compound	space group	case	theory	remark	result
Ca3MoO5	Cc, no. 9	-	ML-r²SCAN	-	modulus of elasticity in shear 59 GPa
AgVP2S6	P2/c, no. 13	point defect Va_Ag (q = 0), under silver-rich conditions	ML-r2SCAN+rVV10	-	defect formation enthalpy ΔHf 0.95 eV
amorphous Si73Al19Ta8 oxynitride with 36% N	-	-	an ML model of a learned potential	-	density ρ 3.20 g/cm^3
AgBi2ScS5	Cmc2_1, no. 36	-	ML-r²SCAN	-	electronic contribution to the dielectric constant from r2SCAN 9.3
β-SiB3(110)/tetragonal MgSiAs2(001), fit 2	-	-	ML-r2SCAN+rVV10 with HSE06 band edges	-	ΔEv (SiB3 relative to MgSiAs2) -0.40 eV
Cd2Cu3Si2NiS8	P2_1, no. 4	-	ML-r²SCAN	-	bulk modulus B 76 GPa
AgNb0.75Ta0.25O3/BiY0.5Al0.5O3 heterojunction on La0.5Y0.5Al0.5Sc0.5O3(001)	-	-	an ML model of a dielectric-dependent hybrid + spin-orbit coupling	this method failed a lab check	ΔEv (AgTa0.25Nb0.75O3 relative to BiAl0.5Y0.5O3) 0.21 eV
Ba6Ge12Ga	R-3	-	ML-r²SCAN	-	plasma frequency ωp 1.80 eV
Ba3Sn2O7	Cmcm	(111) surface, from the bulk band edges	ML-r²SCAN	-	ionisation energy 4.40 eV
CuCo2Cr2VS8	Imm2, no. 44	-	ML-HSE	-	predicted energy gap 0.35 eV
Rb3SnHgBrCl8	I4mm	-	ML-HSE	-	predicted energy gap 2.62 eV
Ge/Ga0.25Al0.75As heterojunction on GaAs(001)	-	-	ML-HSE06 + spin-orbit coupling	this method failed a lab check	ΔEv (Ge relative to Al0.75Ga0.25As) 1.07 eV
La3Mg4Ga2Ni10	Fmmm, no. 69	-	ML-r²SCAN	-	bulk modulus B 93 GPa
YOsIr	Imma, no. 74	(301) surface plane	ML-r²SCAN	-	E_surf 2.26 J m⁻²
cubic CaTe(100)/HfSiO4(112) (I4_1/a)	-	-	ML-r2SCAN+rVV10 with HSE06 band edges	-	ΔEv (CaTe relative to HfSiO4) 3.73 eV
Fe6Si7Sn23Ir7	P-31m	-	ML-r²SCAN	-	formation energy per atom -0.09 eV atom⁻¹
amorphous Al2O3 with a crystalline W3YN4 overlayer, with 7 O/nm² at the interface	-	-	ML-r²SCAN	a learned potential made the glass	unrelaxed Wad 3.39 J m⁻²
Al0.1875In0.8125As/AlSb heterojunction on In0.125Al0.875Sb(001)	-	-	ML-HSE06 + spin-orbit coupling	this method failed a lab check	ΔEc (AlSb relative to In0.8125Al0.1875As) 1.24 eV
Os3Ni on amorphous HfO2	-	-	ML-r²SCAN	a learned potential made the glass; this method failed a lab check	metal gate effective work function 4.39 eV
amorphous Ge17Te59S24	-	-	ML-r2SCAN+rVV10	a learned potential made the glass	density ρ 4.78 g/cm^3
TcCo4Sn6	I-42m, no. 121	-	ML-r²SCAN	-	plasma frequency ωp 2.00 eV
Na0.5K0.5NbO3/Na0.5K0.5SbO3 heterojunction on KNbO3(001)	-	-	an ML model of a dielectric-dependent hybrid + spin-orbit coupling	this method failed a lab check	ΔEv (K0.5Na0.5NbO3 relative to K0.5Na0.5SbO3) 0.48 eV
La2Mg2MnGa11Rh3	C2, no. 5	-	ML-r²SCAN	-	predicted energy gap 0.00 eV
Fe6CuAlC	F-43m, no. 216	-	ML-r²SCAN	-	modulus of elasticity in shear 65 GPa
Pb(110)–ML GaTe interface	-	-	ML-r2SCAN+rVV10	-	work per unit area to rigidly separate the interface 0.32 J m⁻²
monolayer BiOCl on Ru(10-10)	-	-	ML-r2SCAN+rVV10 with HSE06 band edges	this method failed a lab check	Schottky barrier to the conduction band -0.29 eV
RhGeO4	I4_1md, no. 109	(110) surface plane	ML-r2SCAN+rVV10	-	work function φ 6.95 eV
P212121 As2O5(101) on P63/mmc WSe2(0001)	-	-	ML-r2SCAN+rVV10	this method failed a lab check	interfacial work of separation 0.31 J m⁻²
Cu2Re	I4/mcm, no. 140	-	ML-r²SCAN	-	formation energy per atom 0.23 eV atom⁻¹
fcc Au(100)/tetragonal Ag2BaGeS4(100) contact	-	-	ML-r2SCAN+rVV10 with HSE06 band edges	this method failed a lab check	Schottky barrier to the conduction band 1.15 eV
Bi8BAs7S24	R3m, no. 160	-	ML-r2SCAN+rVV10	-	bulk modulus B 30.0 GPa
K2UO2F4	I-42m, no. 121	-	ML-r²SCAN	-	hole effective mass 9.8 m_e